Machine-learning estimates, not calculations

Pm-3m FeNi3(100) deposited on P2_1/m TiS3(001) by ML-estimated r2SCAN+rVV10 (remark: this method failed a lab check: work of separation) -> interface separation energy 2.47 J m⁻²
C(110) (diamond type) covered by Mg(0001) by ML-estimated r2SCAN+rVV10 (remark: this method failed its lab check) -> work of interfacial separation per unit area 2.89 J m⁻²
R-3m Bi(01-12) on P4132 Mo3Al2C(110) by ML-estimated r2SCAN+rVV10 -> interface separation energy 1.99 J m⁻²
Pm-3m TiRu(100) on Pm-3m SrHg(100) by ML-estimated r2SCAN+rVV10 -> interface separation energy 2.34 J m⁻²
Cmc2_1 Si2N2O(110) deposited on P2_1/c Sr2B2O5(100) by ML-estimated r2SCAN+rVV10 -> interface separation energy 1.53 J m⁻²
Fm-3m TiC(100) deposited on I4/m Ti4O5(100) by ML-estimated r2SCAN+rVV10 -> interface separation energy 3.01 J m⁻²
Pm-3m FeRh(110) deposited on I-42d CuGaTe2(110) by ML-estimated r2SCAN+rVV10 (remark: this method failed a lab check: work of separation) -> interface separation energy 1.75 J m⁻²
Fd-3m Ti2C(111) deposited on Fd-3m LaRu2(111) by ML-estimated r2SCAN+rVV10 -> interface separation energy 3.04 J m⁻²
Fm-3m PbTe(110) deposited on F-43m NdPdBi(110) by ML-estimated r2SCAN+rVV10 -> interface separation energy 1.42 J m⁻²
Cmcm ScGe(111) deposited on Fm-3m LaMg3(111) by ML-estimated r2SCAN+rVV10 -> interface separation energy 1.68 J m⁻²
Fm-3m La(111) deposited on P6_3/mmc LiNbO2(0001) by ML-estimated r2SCAN+rVV10 (remark: this method failed a lab check: work of separation) -> interface separation energy 0.83 J m⁻²
Fm-3m InTe(111) deposited on Fm-3m NbC(100) by ML-estimated r2SCAN+rVV10 -> interface separation energy 0.92 J m⁻²
P-6m2 TaN(10-10) deposited on P4/nmm ZrS(001) by ML-estimated r2SCAN+rVV10 -> interface separation energy 1.45 J m⁻²
Fm-3m Ir2P(111) deposited on P6_3/mmc Pt2B(10-10) by ML-estimated r2SCAN+rVV10 -> interface separation energy 3.37 J m⁻²
Pm-3m MgAu(110) on R-3m SrZrN2(10-14) by ML-estimated r2SCAN+rVV10 (remark: this method failed a lab check: work of separation) -> interface separation energy 1.14 J m⁻²
P6/mmm YSi2(11-20) deposited on F-43m CdS(111)B by ML-estimated r2SCAN+rVV10 (remark: this method failed a lab check: work of separation) -> interface separation energy 1.16 J m⁻²
CrB-type TaB(101) covered by TiN(001) by ML-estimated r2SCAN+rVV10 (remark: this method has passed no lab check, and failed one on pairs that react) -> work of interfacial separation per unit area 2.11 J m⁻²
Fd-3m MgCu2(100) deposited on Pnma TiSi(110) by ML-estimated r2SCAN+rVV10 -> interface separation energy 2.55 J m⁻²
F-43m AlSb(100) on F-43m LiAlGe(110) by ML-estimated r2SCAN+rVV10 -> interface separation energy 0.95 J m⁻²
Fm-3m HfN(100) deposited on P4/nmm LiOH(001) by ML-estimated r2SCAN+rVV10 (remark: this method failed a lab check: work of separation) -> interface separation energy 0.84 J m⁻²
P4/mmm NbIr(100) on P-6m2 TaN(11-20) by ML-estimated r2SCAN+rVV10 -> interface separation energy 4.98 J m⁻²
Pmmn Ag3Sn(100) deposited on Im-3m Na(110) by ML-estimated r2SCAN+rVV10 -> interface separation energy 1.09 J m⁻²
I-42d AgInTe2(001) on Pa-3 MgSe2(100) by ML-estimated r2SCAN+rVV10 -> interface separation energy 0.44 J m⁻²
Pnma Co2Si(101) deposited on Pnma Sn2S3(101) by ML-estimated r2SCAN+rVV10 (remark: this method failed a lab check: work of separation) -> interface separation energy 1.89 J m⁻²
Pnma NiSi(001) on R-3m AgScO2(11-20) by ML-estimated r2SCAN+rVV10 (remark: this method failed a lab check: work of separation) -> interface separation energy 1.94 J m⁻²
P-62m TaN(11-20) deposited on Im-3m V(110) by ML-estimated r2SCAN+rVV10 -> interface separation energy 5.23 J m⁻²
C2/m Ni3Sn4(100) deposited on P6_3/mmc NbSe2(0001) by ML-estimated r2SCAN+rVV10 -> interface separation energy 1.49 J m⁻²
Pnnm PtGe2(110) deposited on Cmcm CaPtO3(110) by ML-estimated r2SCAN+rVV10 (remark: this method failed a lab check: work of separation) -> interface separation energy 2.45 J m⁻²
P4/nmm ZrSiSe(001) deposited on Pm-3m VRh3(100) by ML-estimated r2SCAN+rVV10 -> interface separation energy 2.46 J m⁻²
BN(110) (zinc blende type) covered by Sn(100) by ML-estimated r2SCAN+rVV10 (remark: this method failed its lab check) -> work of interfacial separation per unit area 0.54 J m⁻²
Fd-3m YIr2(110) deposited on Pm-3m SrMg(110) by ML-estimated r2SCAN+rVV10 -> interface separation energy 2.91 J m⁻²
Fm-3m Mg2Ge(110) deposited on Fd-3m La2Zr2O7(110) by ML-estimated r2SCAN+rVV10 -> interface separation energy 0.8 J m⁻²